Machine-learning estimates, not calculations

{"compound": "hexagonal Ti (0001)/orthorhombic Cu2GeTe3 (010) interface", "method": "estimated r²SCAN+rVV10", "work of separation [J/m²]": 2.44}
{"compound": "P213 PdGa(110) on I4/mmm WSi2(001)", "method": "estimated r²SCAN+rVV10", "work of separation [J/m²]": 3.05}
{"compound": "orthorhombic Sr2Nb2O7 (010)/orthorhombic InGaN2 (100) [wurtzite (11-20)] interface", "method": "estimated r²SCAN+rVV10", "work of separation [J/m²]": 0.81}
{"compound": "P213 RhSi(100) on P6/mmm NbAu2(10-10)", "method": "estimated r²SCAN+rVV10", "work of separation [J/m²]": 4.05}
{"compound": "orthorhombic CdP2 (010)/monoclinic ScNbO4 (010) interface", "method": "estimated r²SCAN+rVV10", "work of separation [J/m²]": 0.55}
{"compound": "GdFeO3-type SrRuO3 (010)/tetragonal Hf5Te4 (110) interface", "method": "estimated r²SCAN+rVV10", "work of separation [J/m²]": 2.12}
{"compound": "Pca21 HfO2(100) on Fm-3m Cs2PtCl6(100)", "method": "estimated r²SCAN+rVV10", "work of separation [J/m²]": 0.28}
{"compound": "Cmcm Pd3S(111) on I41md NbAs(001)", "method": "estimated r²SCAN+rVV10", "work of separation [J/m²]": 3.71}
{"compound": "cubic SrPd2 (111)/trigonal Sb2Te (0001) interface", "method": "estimated r²SCAN+rVV10", "work of separation [J/m²]": 1.32}
{"compound": "cubic La (100)/cubic FeRh (100) interface", "method": "estimated r²SCAN+rVV10", "work of separation [J/m²]": 3.17}
{"compound": "rhombohedral GaBO3 (10-11)/cubic RbCl (110) interface", "method": "estimated r²SCAN+rVV10", "work of separation [J/m²]": 0.45}
{"compound": "hexagonal MgB2 (10-11)/rhombohedral RbLaSe2 (0001) interface", "method": "estimated r²SCAN+rVV10", "remark": "this method failed a lab check: work of separation", "work of separation [J/m²]": 0.34}
{"compound": "cubic HfW2 (110)/hexagonal Ti2AlC (0001) interface", "method": "estimated r²SCAN+rVV10", "work of separation [J/m²]": 4.41}
{"compound": "TiN(001) on NbSi2(0001) (C40 structure)", "method": "estimated r²SCAN+rVV10", "remark": "this method has passed no lab check, and failed one on pairs that react", "work of separation [J/m²]": 2.25}
{"compound": "monoclinic TaSb2 (001)/cubic TmAu (100) interface", "method": "estimated r²SCAN+rVV10", "work of separation [J/m²]": 2.83}
{"compound": "R3m RbIO3(11-20) on Pm-3m RbHgF3(100)", "method": "estimated r²SCAN+rVV10", "work of separation [J/m²]": 0.59}
{"compound": "hexagonal K3Sb (10-10)/t-ZrO2 (101) interface", "method": "estimated r²SCAN+rVV10", "work of separation [J/m²]": 0.44}
{"compound": "D0a Cu3Al (001)/3C-Ag (100) interface", "method": "estimated r²SCAN+rVV10", "work of separation [J/m²]": 2.24}
{"compound": "hexagonal YSF (10-10)/cubic CoAl2O4 (100) interface", "method": "estimated r²SCAN+rVV10", "work of separation [J/m²]": 1.45}
{"compound": "film of Au (111) on WO2 (100) (tugarinovite structure)", "method": "estimated r²SCAN+rVV10", "remark": "this method has passed no lab check, and failed one on pairs that react", "work of separation [J/m²]": 1.35}
{"compound": "F-43m YNiBi(100) on P212121 BeO2H2(001)", "method": "estimated r²SCAN+rVV10", "work of separation [J/m²]": 0.94}
{"compound": "orthorhombic CrB (021)/trigonal SrMg2Bi2 (0001) interface", "method": "estimated r²SCAN+rVV10", "remark": "this method failed a lab check: work of separation", "work of separation [J/m²]": 2.02}
{"compound": "H-phase Ti2AlN (0001)/SnSe (111) [Cmcm] interface", "method": "estimated r²SCAN+rVV10", "remark": "this method failed a lab check: work of separation", "work of separation [J/m²]": 3.4}
{"compound": "film of CuPd (110) on TiO2-terminated SrTiO3 (001) (cubic perovskite structure)", "method": "estimated r²SCAN+rVV10", "remark": "this method failed a lab check: a work of adhesion's change between two substrates", "work of separation [J/m²]": 1.33}
{"compound": "Pm-3m ScAl3(110) on C2/c Cu6Sn5(100)", "method": "estimated r²SCAN+rVV10", "work of separation [J/m²]": 2.25}
{"compound": "tetragonal AgAlS2 (101)/α-CaF2 (110) interface", "method": "estimated r²SCAN+rVV10", "work of separation [J/m²]": 0.73}
{"compound": "tetragonal SnO2 (100)/cubic OsSi (100) interface", "method": "estimated r²SCAN+rVV10", "work of separation [J/m²]": 2.22}
{"compound": "monoclinic Ni5Ge3 (100)/A15 Cr3Si (110) interface", "method": "estimated r²SCAN+rVV10", "work of separation [J/m²]": 5.41}
{"compound": "TaN (10-10) [P-6m2]/hexagonal V2AlC (0001) interface", "method": "estimated r²SCAN+rVV10", "work of separation [J/m²]": 4.68}
{"compound": "orthorhombic perovskite BaTiO3 (100)/cubic RbCl (100) interface", "method": "estimated r²SCAN+rVV10", "work of separation [J/m²]": 0.49}
{"compound": "hexagonal MnSb (10-10)/face-centered cubic Al (110) interface", "method": "estimated r²SCAN+rVV10", "work of separation [J/m²]": 1.75}
{"compound": "rhombohedral Ni3C (01-12)/trigonal CaSb2O6 (11-20) interface", "method": "estimated r²SCAN+rVV10", "remark": "this method failed a lab check: work of separation", "work of separation [J/m²]": 2.31}